compound, symmetry, case, theory, result
ordered Ba1.5Ca1.5ZrNb3N8, "R-3m, no. 166", -, ML-DFT (r2SCAN), cohesive energy 6.00 eV/atom
Gd2VO5, C2/c, -, ML-r²SCAN+U, bulk over shear modulus 2.31
Co3Rb2S4, "Ibam, no. 72", evaluated at temperature T = 300 K, ML-DFT (r2SCAN), lattice thermal conductivity 2.00 W/(m K)
Y2Nb5As, I4/mmm, -, ML-DFT (r2SCAN), interband ε2 (5 eV) 10.2